Estimates, from a fitted model

For each compound: ML-estimated band gap [eV]; ML-estimated bulk modulus B [gigapascals]
Li0.7K0.3SbO2, 3.11, 32
GdBiSO2, 1.60, 80
Zn0.01In0.99As0.99Se0.01, 0.50, 58
Sr5Cd(Ga2Se5)3, 2.57, 39
CeZn2.9Be0.1P3, 0.51, 74
Ba0.85Eu0.15S, 2.43, 48
CuI1.8F0.2, 1.33, 19
CuDy2NaS4, 2.10, 63